# Values estimated by a neural network for materials that may not exist (not calculations)

crystal	symmetry	theory	interband contribution to ε2 at 1.5 eV
LaNb2V2ZnFe6	P3m1	ML-r2SCAN	34.7